Estimates, from a fitted model

# ML-estimated static permittivity; ML-estimated Young's modulus E [gigapascals]; ML-estimated heat of formation [eV/atom]; ML-estimated thermal conductivity λ [W m⁻¹ K⁻¹]; ML-estimated Debye temperature [K]
Cd0.9Al0.1O = 15.0, 102, -1.54, 4.31, 320
Sr2Zn3Si3PbO12 [P21/c] = 11.5, 100, -2.68, 1.47, 380
FePrSiO5 = 15.9, 165, -2.94, 4.00, 510
Ba4Br0.9Cl5.1O [P63mc] = 8.6, 37.6, -2.96, 0.84, 200
Al2SeO2 = 8.6, 141, -2.66, 7.9, 510
PtTi2La2O9 = 33.6, 163, -3.00, 1.74, 410
NdVTeO6 = 14.8, 89, -2.47, 1.81, 340
Bi2InBrO4 = 23.8, 90, -1.47, 1.70, 270
NaNbO(AsO4)Cl = 10.4, 65, -2.10, 2.52, 340
Al2SmO4Cl = 9.7, 148, -3.41, 4.07, 490
Dy0.75Ho0.25I3 = 7.1, 21.2, -1.58, 0.60, 120
Na4MnO4 = 8.7, 71, -1.82, 2.99, 430
LaSbTeSe2 = 56, 53, -1.16, 0.77, 190
NiMg2CaO4 = 10.9, 233, -2.64, 7.8, 680